Every entry in this file is a machine-learned estimate of what the listed functional would return, not a calculated or measured result. Some random noise has been added.

When B at a site normally held by Si at the boundary between Si(001) and a film of amorphous Sc0.8Y0.2O1.5 (remark: an idealized interface; a learned potential made the glass) is treated with estimated r2SCAN, the segregation energy (dopant energy at the best interface site minus that inside the semiconductor) is -0.7 eV.
For the relaxed separation energy per unit area for Os(0001) on fluorite-type PbF2(110) with O impurities at 7.1e14 cm⁻² where the two meet (remark: not checked against measurements), the estimated r2SCAN value is 0.1 J/m2.
Method: estimated r2SCAN; property: bulk-to-interface transfer energy (dopant energy at the best interface site minus that in the semiconductor); structure: the Bi-on-Si substitution at the plane of contact between WNi4 and Si(001) (remark: an idealized interface); value: -1.1 eV.
The estimated HSE06 prediction for the pair binding energy (neutral charge states, negative if unbound) of a pair of adjacent defects in Al2O3 (C2/m) comprising Br substituting for O and vanadium at an interstitial site is about -1.3 eV.
As for substitutional Te on the Si site at the boundary between SiGe(001) and a film of Rh (fcc) (remark: an idealized interface), the segregation energy (final minus initial energy as the dopant leaves the semiconductor interior for the best interface site) with estimated r2SCAN comes out at -2.6 eV.
As for Bi(0001) deposited over Zr at 2.3 atoms per nm² on GaN(10-10) (wurtzite structure) (remark: not checked against measurements), the work of separation after relaxation with estimated r2SCAN comes out at 1.11 J/m².
At the estimated HSE06 level, the neutral-pair binding energy for a vacancy on the Se sublattice and Be substituting for Zn in adjacent positions in the ZnSe lattice is 0.5 eV.
Estimated HSE06 | Sc at an interstitial site as a nearest neighbour of substitutional La on the Si site in SiGe, ordered as zinc blende (the real alloy is random) | binding energy (drop in energy from two distant neutral defects to one neutral pair) | 2.7 eV
Method: estimated r2SCAN; property: separation energy per unit area (after relaxation, impurity kept on the side that minimizes the energy); structure: the In(101)/NbSi2(0001) (C40 structure) interface after the addition of 1.0e15 O atoms per square centimetre (remark: not checked against measurements); value: about 0.3 J/m2.
For a system consisting of one Cr atom in an interstitial position at the interface of Ge(001) with an overlayer of Sr (remark: an idealized interface), the estimated r2SCAN interface segregation energy (lowest-energy interface site minus semiconductor bulk site) is about -3.45 eV.
The predicted association energy (energy released on pairing, with all species neutral) for the Au interstitial adjacent to an interstitial Sc atom in α-Al2O3, using estimated HSE06, is 4.2 eV.
If you need the binding energy (energy released when two neutral defects form a neutral pair) for the B interstitial and a single Sr atom replacing Ge in adjacent positions in the germanium lattice, estimated HSE06 gives 2.6 eV.
Within the estimated r2SCAN approximation, the interface segregation energy (lowest-energy interface site minus semiconductor bulk site) for the Ti5Si3/Ge(110) interface with an extra Nb atom between lattice sites (remark: an idealized interface) takes the value -4.3 eV.
